These calculated values have been blurred a little, so none is exact

- α-quartz SiO2 (space group P3221), Ge on Si's site next to a vacancy of Si: approximate HSE06 (remark: a lower state of Ge_Si–v_Si(+1) may be missing; Ge_Si–v_Si can rearrange into a lower defect) (1+/0) charge transition level above the VBM 1.93 eV
- ZrN (space group Fm-3m), vanadium migration by the vacancy mechanism, rock-salt, on Zr's site, paired with a vacancy of Zr: approximate r2SCAN (remark: The lowest form has the vacancy as far from the guest as the definition allows, so they may repel, and be kept together only by the definition) 3D migration barrier 4.07 eV